Values estimated by a neural network (not first-principles results).

[ML-HSE06+SOC] AlAsP (P content 62.5%)/AlGaP (Al content 56.25%) heterostructure on GaAs(001) (remark: this method failed a lab check): barrier height for electrons going from AlAs0.375P0.625 to Al0.5625Ga0.4375P = 0.05 eV
[ML-HSE06+SOC] InGaAs (In content 43.75%)/Hg0.0625Cd0.3125Mg0.625S heterostructure on GaAs(001) (remark: this method failed a lab check): barrier height for electrons going from In0.4375Ga0.5625As to Hg0.0625Cd0.3125Mg0.625S = 0.32 eV
[ML-HSE06+SOC] Al0.1875Ga0.8125P/In0.25Al0.25Ga0.5As0.3125P0.6875 on In0.344Ga0.656P(001) (remark: this method failed a lab check): barrier height for electrons going from Al0.1875Ga0.8125P to In0.25Al0.25Ga0.5As0.3125P0.6875 = 0.27 eV
[ML-HSE06+SOC] SiGe (Ge content 84.375%)/Si0.15625Ge0.8125Sn0.03125 heterostructure on GaAs(001) (remark: this method failed a lab check): barrier height for electrons going from Si0.15625Ge0.84375 to Si0.15625Ge0.8125Sn0.03125 = 0.00 eV
[ML-HSE06+SOC] AlSb/Al0.75Ga0.25As0.0625Sb0.9375 heterostructure on In0.375Al0.625As(110) (remark: this method failed a lab check): barrier height for electrons going from AlSb to Al0.75Ga0.25As0.0625Sb0.9375 = 0.10 eV
[ML-HSE06+SOC] In0.25Ga0.75As0.625P0.375/GaAs on GaAs(110) (remark: this method failed a lab check): barrier height for electrons going from In0.25Ga0.75As0.625P0.375 to GaAs = 0.01 eV
[ML-HSE06+SOC] GaP0.375Sb0.625/InSb on GaAs(001) (remark: this method failed a lab check): barrier height for electrons going from GaP0.375Sb0.625 to InSb = -0.58 eV
[ML-HSE06+SOC] AlSb/InPSb (Sb content 37.5%) heterostructure on GaSb(110) (remark: this method failed a lab check): barrier height for electrons going from AlSb to InP0.625Sb0.375 = -0.99 eV
[ML-HSE06+SOC] In0.25Ga0.75As0.75Sb0.25/In0.875Al0.125As0.125P0.875 heterostructure on InAs(001) (remark: this method failed a lab check): barrier height for electrons going from In0.25Ga0.75As0.75Sb0.25 to In0.875Al0.125As0.125P0.875 = 0.36 eV
[ML-HSE06+SOC] ZnS/Si heterostructure on GaAs(001) (remark: this method failed a lab check): barrier height for electrons going from ZnS to Si = -0.59 eV
[ML-HSE06+SOC] GaSb/AlAs0.75Sb0.25 on GaSb(110) (remark: this method failed a lab check): barrier height for electrons going from GaSb to AlAs0.75Sb0.25 = -0.07 eV
[ML-HSE06+SOC] InAsP (P content 37.5%)/InAlAs (In content 43.75%) heterostructure on In0.75Ga0.25As(001) (remark: this method failed a lab check): barrier height for electrons going from InAs0.625P0.375 to In0.4375Al0.5625As = 0.56 eV
[ML-HSE06+SOC] CdSSe (Se content 37.5%)/AlAsSb (Sb content 18.75%) heterostructure on Zn0.125Cd0.875Se(001) (remark: this method failed a lab check): barrier height for electrons going from CdS0.625Se0.375 to AlAs0.8125Sb0.1875 = 0.73 eV
[ML-HSE06+SOC] GaAsSb (Sb content 31.25%)/Al0.75Ga0.25As0.4375Sb0.5625 heterostructure on In0.1875Ga0.8125P(001) (remark: this method failed a lab check): barrier height for electrons going from GaAs0.6875Sb0.3125 to Al0.75Ga0.25As0.4375Sb0.5625 = -0.25 eV
[ML-HSE06+SOC] Al0.1875In0.8125P/AlAs0.5P0.5 on GaP0.625Sb0.375(001) (remark: this method failed a lab check): barrier height for electrons going from Al0.1875In0.8125P to AlAs0.5P0.5 = -0.19 eV
[ML-HSE06+SOC] InAlAs (In content 12.5%)/In0.25Al0.75As0.1875P0.8125 heterostructure on InP(001) (remark: this method failed a lab check): barrier height for electrons going from In0.125Al0.875As to In0.25Al0.75As0.1875P0.8125 = -0.22 eV
[ML-HSE06+SOC] InAlP (In content 75%)/HgCdSe (Hg content 56.25%) heterostructure on GaSb(110) (remark: this method failed a lab check): barrier height for electrons going from In0.75Al0.25P to Hg0.5625Cd0.4375Se = -0.73 eV
[ML-HSE06+SOC] ZnS/InP heterostructure on GaAs(001) (remark: this method failed a lab check): barrier height for electrons going from ZnS to InP = -0.40 eV
[ML-HSE06+SOC] InSb/InAlSb (In content 18.75%) heterostructure on In0.8125Al0.1875Sb(001) (remark: this method failed a lab check): barrier height for electrons going from InSb to In0.1875Al0.8125Sb = 0.72 eV
[ML-HSE06+SOC] InAs0.375P0.625/In0.125Al0.1875Ga0.6875Sb on In0.5625Ga0.4375As(001) (remark: this method failed a lab check): barrier height for electrons going from InAs0.375P0.625 to In0.125Al0.1875Ga0.6875Sb = 0.74 eV
[ML-HSE06+SOC] ZnSSe (Se content 87.5%)/In0.1875Al0.375Ga0.4375As0.75Sb0.25 heterostructure on GaAs(001) (remark: this method failed a lab check): barrier height for electrons going from ZnS0.125Se0.875 to In0.1875Al0.375Ga0.4375As0.75Sb0.25 = 0.14 eV
[ML-HSE06+SOC] InAlAs (In content 18.75%)/In0.25Ga0.75As0.4375P0.5625 heterostructure on GaAs(001) (remark: this method failed a lab check): barrier height for electrons going from In0.1875Al0.8125As to In0.25Ga0.75As0.4375P0.5625 = -0.09 eV
[ML-HSE06+SOC] In0.5625Al0.4375As0.4375P0.5625/InGaAs (In content 31.25%) heterostructure on GaAs(001) (remark: this method failed a lab check): barrier height for electrons going from In0.5625Al0.4375As0.4375P0.5625 to In0.3125Ga0.6875As = -0.54 eV
[ML-HSE06+SOC] InGaAs (In content 50%)/HgMgSe (Hg content 43.75%) heterostructure on InP(001) (remark: this method failed a lab check): barrier height for electrons going from In0.5Ga0.5As to Hg0.4375Mg0.5625Se = 0.04 eV